{"compound": "a-TiO₂-Al₂O₃-Ta₂O₅ (molar ratio 63.9:31.3:4.8)", "method": "ML-r2SCAN", "remark": "a learned potential made the glass", "static k value": 18}
{"compound": "amorphous La46Ti37Al17 oxide", "method": "ML-r2SCAN", "remark": "a learned potential made the glass", "static k value": 22}